Eu₂O(OAt)₂ [P3̄m1, #164]
functional: ML-r²SCAN+rVV10
atomization energy per atom: 4.58 eV per atom

Cs2CdGe4 [Fddd]
functional: ML-r²SCAN
estimated volumetric deformation potential of the energy gap: 0.25 eV

Ce3Th3As4N4 [C2/m], at 300 K
functional: ML-r²SCAN
phonon thermal diffusivity Dph: 3.67 mm²/s

SrCd₄O₅ [P3m1, #156]
functional: ML-r²SCAN
atomization energy per atom: 3.53 eV per atom

BiPO4 [P21/c]
functional: ML-r²SCAN
elastic constant C11: 174 GPa

La₃Be₄Ge₂ [P6̄2m, #189]
functional: ML-r²SCAN
atomization energy per atom: 4.14 eV per atom

Hf₂ScC₃ [R3̄m, #166]
functional: ML-r²SCAN
Fermi-level density of states g(EF) in the presence of SOC: 0.368 per eV per atom

Bi₃FeS₆ [R3̄, #148]
functional: ML-r²SCAN
total intensity of the IR-active modes: 8340 km/mol

Be2Sn2AsP3 [C2]
functional: ML-GW (G₀W₀@r²SCAN)
estimated energy gap including spin-orbit interaction: 1.58 eV

LaCl3 [P63/m], at 300 K
functional: ML-r²SCAN+rVV10
lattice thermal conductivity (kL): 2.62 W/m·K

Sr₂LuGeCr₂O₇ [Ima2, #46]
functional: ML-r²SCAN+U
D_calc: 6.07 g/cm^3

NbPt2 [Cmmm]
functional: ML-r²SCAN
colour parameter L*: 78.4

RuPtAl [F-43m]
functional: ML-r²SCAN
absorptive part of the interband relative permittivity at 1.5 eV: 25.1

Mg₃Ga₂Se₆ [R3, #146]
functional: ML-r²SCAN+rVV10 and r²SCAN
maximum effective transverse piezoelectric stress constant of a clamped thin film: 0.235 C/m2

GaP(110) covered by IrGa
functional: ML-r²SCAN with HSE06 band edges
remark: this method failed a lab check
p-SBH: 0.95 eV

Zn2CrTiO6 [P21/c]
functional: ML-r²SCAN+U shifted to the HSE06 gap
birefringence at 589 nm: 0.41